Mg₃Si/a-ZrO₂
functional: ML-r2SCAN
remark: a learned potential made the glass; this method failed a lab check
effective work function of the metal on the dielectric: 3.49 eV

crystalline NbAlN₂/a-HfSiO₄
functional: ML-r2SCAN
remark: a learned potential made the glass; this method failed a lab check
effective work function of the metal on the dielectric: 4.27 eV

CaSc on amorphous HfSiO4 with 4.5 O/nm² between them
functional: ML-r2SCAN
remark: a learned potential made the glass; this method failed a lab check
effective work function of the metal on the dielectric: 3.68 eV

crystalline CuN/a-HfO₂, with 4.5 interfacial O atoms per nm²
functional: ML-r2SCAN
remark: a learned potential made the glass; this method failed a lab check
effective work function of the metal on the dielectric: 5.08 eV

Co₃Ga/a-Al₂O₃
functional: ML-r2SCAN
remark: a learned potential made the glass; this method failed a lab check
effective work function of the metal on the dielectric: 4.25 eV

PdSc/a-SiO₂
functional: ML-r2SCAN
remark: a learned potential made the glass; this method failed a lab check
effective work function of the metal on the dielectric: 3.46 eV

Co₃Lu/a-ZrO₂
functional: ML-r2SCAN
remark: a learned potential made the glass; this method failed a lab check
effective work function of the metal on the dielectric: 3.75 eV

V₃Au/a-HfO₂
functional: ML-r2SCAN
remark: a learned potential made the glass; this method failed a lab check
effective work function of the metal on the dielectric: 3.92 eV